| Crystal | Symmetry | System | Theory | Remark | Result |
|---|---|---|---|---|---|
| ZnP2 | P21/c | interstitial C | an ML model of the study of a defect (r2SCAN, against HSE06's band edges) | further charges may be stable | defect formation energy for a midgap Fermi level, minimized over the allowed atomic chemical potentials 3.5 eV |
| Ga<sub>2</sub>O<sub>3</sub> | C2/m, No. 12 | Cu at an interstitial site, in the growth that favours it most | ML-r2SCAN with HSE06 band edges | further charges may be stable | formation energy with the Fermi level at midgap 1.8 eV |
| Mg<sub>2</sub>Al<sub>4</sub>Si<sub>5</sub>O<sub>18</sub> | Cccm, No. 66 | Cl replacing Al, in the growth that favours it most | ML-r2SCAN with HSE06 band edges | further charges may be stable | formation energy with the Fermi level at midgap 4.4 eV |
| ordered CrAgSe<sub>1.5</sub>S<sub>0.5</sub> | P-3m1, No. 164 | Cr vacancy, in the growth that favours it most | ML-r2SCAN+rVV10 with HSE06 band edges | further charges may be stable | formation energy with the Fermi level at midgap 1.3 eV |
| GdWB<sub>4</sub> | Pbam, No. 55 | Al at an interstitial site, in the growth that favours it most | ML-r2SCAN with HSE06 band edges | further charges may be stable | formation energy with the Fermi level at midgap 4.2 eV |
| Zn<sub>2</sub>GeSe<sub>4</sub> | I-4, No. 82 | F replacing Se, in the growth that favours it most | ML-r2SCAN+rVV10 with HSE06 band edges | further charges may be stable | formation energy with the Fermi level at midgap 1.4 eV |
| Ca<sub>6</sub>HfO<sub>8</sub> | Fm-3m, No. 225 | Y replacing Hf, in the growth that favours it most | ML-r2SCAN with HSE06 band edges | further charges may be stable | formation energy with the Fermi level at midgap 0.3 eV |
| RbCuTiS<sub>3</sub> | P2<sub>1</sub>/m, No. 11 | S interstitial, in the growth that favours it most | ML-r2SCAN+rVV10 with HSE06 band edges | further charges may be stable | formation energy with the Fermi level at midgap 1.4 eV |
| ordered Ra<sub>2</sub>Ge<sub>0.5</sub>Si<sub>0.5</sub>S<sub>4</sub> | Pmc2<sub>1</sub>, No. 26 | Rb replacing Ra | an ML model of the study of a defect (r2SCAN+rVV10, against HSE06's band edges, with one trapped carrier's self-interaction removed) | further charges may be stable | defect formation energy for a midgap Fermi level, minimized over the allowed atomic chemical potentials -0.4 eV |
| Ca<sub>3</sub>In<sub>2</sub>C<sub>3</sub>O<sub>12</sub> | Ia-3d, No. 230 | La replacing Ca, in the growth that favours it most | ML-r2SCAN with HSE06 band edges | further charges may be stable | formation energy with the Fermi level at midgap -0.5 eV |
| BiSb<sub>3</sub>Te<sub>6</sub> | R-3m, No. 166 | H at an interstitial site | an ML model of the study of a defect (r2SCAN+rVV10, against HSE06's band edges) | further charges may be stable | defect formation energy for a midgap Fermi level, minimized over the allowed atomic chemical potentials 1.7 eV |
| Mg<sub>2</sub>TaN<sub>3</sub> | C2/m, No. 12 | vanadium replacing Mg, in the growth that favours it most | ML-r2SCAN with HSE06 band edges | further charges may be stable | formation energy with the Fermi level at midgap -0.5 eV |
| LiCrHfS4 | Imma | Li vacancy, in the growth that favours it most | ML-r2SCAN+rVV10 with HSE06 band edges | further charges may be stable | formation energy with the Fermi level at midgap 0.7 eV |
| Mg2HgSr2S5 | I-4m2 | S vacancy | an ML model of the study of a defect (r2SCAN, against HSE06's band edges) | further charges may be stable | defect formation energy for a midgap Fermi level, minimized over the allowed atomic chemical potentials 1.4 eV |
| La4Si2O7Se3 | I41/amd | N on O's site, in the growth that favours it most | ML-r2SCAN with HSE06 band edges | further charges may be stable | formation energy with the Fermi level at midgap 0.1 eV |
| Cu<sub>2</sub>HgSiSe<sub>2</sub>S<sub>2</sub> | Fmm2, No. 42 | In replacing Si, in the growth that favours it most | ML-r2SCAN with HSE06 band edges | further charges may be stable | formation energy with the Fermi level at midgap 0.9 eV |
| BaO | P6<sub>3</sub>/mmc, No. 194 | F replacing O, in the growth that favours it most | ML-r2SCAN with HSE06 band edges | further charges may be stable | formation energy with the Fermi level at midgap -1.0 eV |
| ordered InAs<sub>0.75</sub>P<sub>0.25</sub> | P-43m, No. 215 | Pd replacing In, in the growth that favours it most | ML-r2SCAN+rVV10 with HSE06 band edges | further charges may be stable | formation energy with the Fermi level at midgap 2.4 eV |
| Er<sub>2</sub>Mg<sub>3</sub>Zn<sub>2</sub>Te<sub>4</sub>Se<sub>4</sub> | P-1, No. 2 | antisite Te on the Zn sublattice, in the growth that favours it most | ML-r2SCAN+rVV10 with HSE06 band edges | further charges may be stable | formation energy with the Fermi level at midgap 1.8 eV |
| Lu3LaP4 | Cc | O on P's site, in the growth that favours it most | ML-r2SCAN with HSE06 band edges | further charges may be stable | formation energy with the Fermi level at midgap 0.4 eV |
| ZrPd<sub>3</sub>O<sub>8</sub> | P1, No. 1 | vanadium replacing Pd | an ML model of the study of a defect (r2SCAN, against HSE06's band edges) | further charges may be stable | defect formation energy for a midgap Fermi level, minimized over the allowed atomic chemical potentials 0.2 eV |
| ZnGa3ON3 | P1 | Pt on Ga's site | an ML model of the study of a defect (r2SCAN, against HSE06's band edges) | further charges may be stable | defect formation energy for a midgap Fermi level, minimized over the allowed atomic chemical potentials 6.6 eV |
| Cs<sub>2</sub>K<sub>3</sub>SbO<sub>5</sub> | P2/c, No. 13 | O interstitial, in the growth that favours it most | ML-r2SCAN with HSE06 band edges | further charges may be stable | formation energy with the Fermi level at midgap 1.2 eV |
| As<sub>2</sub>TeSe<sub>2</sub> | R3m, No. 160 | Te vacancy, in the growth that favours it most | ML-r2SCAN with HSE06 band edges | further charges may be stable | formation energy with the Fermi level at midgap 0.8 eV |
| Rb<sub>3</sub>InSb<sub>2</sub> | Ibam, No. 72 | B at an interstitial site | an ML model of the study of a defect (r2SCAN+rVV10, against HSE06's band edges) | further charges may be stable | defect formation energy for a midgap Fermi level, minimized over the allowed atomic chemical potentials 3.0 eV |
| ZrSnF6 | P2/c | interstitial Cu, in the growth that favours it most | ML-r2SCAN+rVV10 with HSE06 band edges | further charges may be stable | formation energy with the Fermi level at midgap 1.6 eV |
| Ba<sub>2</sub>Cd(BO<sub>3</sub>)<sub>2</sub> | R-3m, No. 166 | Si replacing B, in the growth that favours it most | ML-r2SCAN with HSE06 band edges | further charges may be stable | formation energy with the Fermi level at midgap 2.2 eV |
| BaYCuTe3 | Cmcm | interstitial H, in the growth that favours it most | ML-r2SCAN+rVV10 with HSE06 band edges | further charges may be stable | formation energy with the Fermi level at midgap 1.9 eV |
| ZrO<sub>2</sub> | Pnma, No. 62 | Ta replacing Zr | an ML model of the study of a defect (r2SCAN, against HSE06's band edges, with one trapped carrier's self-interaction removed) | further charges may be stable | defect formation energy for a midgap Fermi level, minimized over the allowed atomic chemical potentials -1.0 eV |
| AgMg<sub>2</sub>InTe<sub>4</sub> | I-42m, No. 121 | K replacing Mg, in the growth that favours it most | ML-r2SCAN+rVV10 with HSE06 band edges | further charges may be stable | formation energy with the Fermi level at midgap 1.3 eV |
| K<sub>3</sub>Ag<sub>3</sub>Bi<sub>2</sub> | R-3m, No. 166 | S at an interstitial site | an ML model of the study of a defect (r2SCAN, against HSE06's band edges) | further charges may be stable | defect formation energy for a midgap Fermi level, minimized over the allowed atomic chemical potentials 1.5 eV |
| BaWO<sub>4</sub>-II | - | K replacing Ba, in the growth that favours it most | ML-r2SCAN with HSE06 band edges | further charges may be stable | formation energy with the Fermi level at midgap 0.2 eV |